Estimates for ideal, clean interfaces

ML-estimated r2SCAN+rVV10 predicts that a BaMoO3(100)/NbPd3(001) junction has a separation work of 3.42 J/m².
ML-estimated r2SCAN+rVV10 gives Fm-3m Ag(100) on P42/mnm IrO2(100) a separation work of 1.56 J/m².